Estimates, from a fitted model

ZrNb2 displays an ML-estimated Young modulus of 47.1 GPa.
For Ti0.61W0.39C: ML-estimated Youngs modulus ≈ 516 GPa